Output of a DFT surrogate for known or invented materials (not first-principles results):

compound & theory & remark & result \\
\hline
I4/mmm Ca2ZnN2(001) on R-3c Al2O3(0001) & ML-r²SCAN+rVV10 with HSE06 band edges & - & valence band step from Al₂O₃ to Ca₂ZnN₂ 4.02 eV \\
W(110) on Na2O(111) (antifluorite structure) & ML-r²SCAN+rVV10 & this method failed a lab check & work of separation W_sep 0.61 J/m² \\